Compound & Symmetry & System & Theory & Remark & Result \\
\hline
ML SnS supported on TaS$_2$ & - & - & ML-r2SCAN+rVV10 & - & work of separation without relaxation 0.44 J m⁻² \\
Ag$_2$AuThCl$_8$ & P-1, No. 2 & - & ML-r2SCAN+rVV10 & - & m$_h$* 2.83 m_e \\
Ta & Im-3m, No. 229 & isolated Mg impurity & ML-r2SCAN & - & solution energy referenced to the solute's elemental chemical potential 1.17 eV \\
Fe$_2$CoPd & Fm-3m, No. 225 & - & ML-LDA & - & incompressibility 211 GPa \\
RaPbF$_4$ & P4/nmm, No. 129 & - & ML-r2SCAN and r2SCAN+rVV10 & - & static ε$_r$ 18.8 \\
Y$_{0.5}$La$_{0.5}$ScO$_3$/Bi$_{0.5}$La$_{0.5}$ScO$_3$ heterostructure, strained to LaScO$_3$ (001) & - & - & an ML model of a dielectric-dependent hybrid + SOC & this method failed a lab check & conduction-band offset (La$_{0.5}$Bi$_{0.5}$ScO$_3$ minus La$_{0.5}$Y$_{0.5}$ScO$_3$) -1.58 eV \\
RhSn on diamond(001) & - & - & ML-r2SCAN with HSE06 band edges & this method failed a lab check & Schottky barrier to the conduction band 4.56 eV \\
W$_3$Ga$_2$Si$_4$(001) slab & I4/mmm, No. 139 & - & ML-r2SCAN & - & surface formation energy 1.48 J m⁻² \\
CaO(001)–Re(0001) interface & - & - & ML-r2SCAN+rVV10 with HSE06 band edges & - & Schottky barrier to the conduction band 2.47 eV \\
FeMoO3N & P-1 & - & ML-r2SCAN+U & - & incompressibility 163 GPa \\
PbTiO$_3$ & P4mm, No. 99 & Nb-on-Ti substitution & ML-DD-RSH-CAM & further charges may be stable & (0/+) thermodynamic transition level above the valence band edge 2.90 eV \\
Al$_{0.875}$In$_{0.125}$As/Zn$_{0.1875}$Mg$_{0.8125}$S$_{0.9375}$Te$_{0.0625}$ heterostructure, strained to GaAs (001) & - & - & ML-HSE06 + SOC & this method failed a lab check & conduction-band offset (Zn$_{0.1875}$Mg$_{0.8125}$S$_{0.9375}$Te$_{0.0625}$ minus In$_{0.125}$Al$_{0.875}$As) 0.11 eV \\
ThO$_2$(110)–Ce(111) interface & - & - & ML-r2SCAN+rVV10 & this method failed a lab check & work of separation W$_{sep}$ 1.48 J m⁻² \\
ZnSn$_2$Si$_2$ & I-4, No. 82 & - & ML-r2SCAN+rVV10, from the Fermi surface & - & average plasma frequency 1.99 eV \\
SrAgInCl$_6$ & P4$_2$nm, No. 102 & - & ML-r2SCAN & - & m$_h$* 2.86 m_e \\
ML GaSe supported on HfSiS & - & - & ML-r2SCAN+rVV10 & - & work of separation without relaxation 0.27 J m⁻² \\
Mg$_6$RhIr & C2/m, No. 12 & - & ML-r2SCAN & - & modulus of rigidity (G) 35.8 GPa \\
Sc$_5$Ti$_6$B$_{10}$C$_6$ & P-3m1, No. 164 & - & ML-r2SCAN+rVV10 & - & heat of formation -0.96 eV per atom \\
ScAlTe & Cmcm, No. 63 & - & ML-r2SCAN+rVV10 & - & incompressibility 48.3 GPa \\
Ra$_2$IrCS$_6$ & C2/c, No. 15 & vacancy on the S sublattice & ML-r2SCAN+rVV10 with HSE06 band edges & further charges may be stable & (0/+) thermodynamic transition level above the valence band edge 0.69 eV \\
Ca$_2$IrClO$_3$F$_2$ & P2$_1$, No. 4 & - & ML-HSE06 & - & predicted VBM–CBM gap 1.96 eV \\
K$_3$Y$_4$Cu$_3$Bi$_2$S$_{12}$ & P312, No. 149 & - & ML-r2SCAN & - & m$_h$* 1.53 m_e \\
Na$_2$MgPt$_3$ & P6$_3$/mmc, No. 194 & neutral vacancy on the Mg sublattice, at the Mg-rich extreme & ML-r2SCAN & - & formation enthalpy 2.25 eV \\
Hf$_2$Fe$_2$Si & Cmmm, No. 65 & - & ML-r2SCAN & - & modulus of rigidity (G) 69 GPa \\
Rb$_2$NiWO$_4$ & Fddd, No. 70 & - & ML-r2SCAN+rVV10 & - & m$_h$* 5.1 m_e \\
hexagonal RhTe(10-11) on cubic CaF$_2$(111) & - & - & ML-r2SCAN+rVV10 with HSE06 band edges & this method failed a lab check & Schottky barrier to the conduction band 4.19 eV \\
Be2Si2AsP3 & C2 & interstitial H, in the growth that favours it most & ML-r2SCAN with HSE06 band edges & further charges may be stable & formation energy with the Fermi level at midgap 1.87 eV \\
BiSnO$_2$Cl & Cmcm, No. 63 & - & ML-HSE06 & - & predicted VBM–CBM gap 2.47 eV \\
InGaSn$_3$(11-4) slab & P2$_1$/m, No. 11 & - & ML-r2SCAN & - & workfunction 4.13 eV \\
Ge-S-Se-Si glass (30 at.% S, 23 at.% Se and 11 at.% Si, balance Ge) & - & - & an ML model of a learned potential & - & ρ$_{mass}$ 3.52 g/cc \\
TiSi in contact with AlGaAs$_2$(110) & - & - & ML-r2SCAN & - & specific interfacial energy 1.04 J m⁻² \\
ScSn$_2$ in contact with Cd$_2$SeTe(001) & - & - & ML-r2SCAN & - & specific interfacial energy -0.45 J m⁻² \\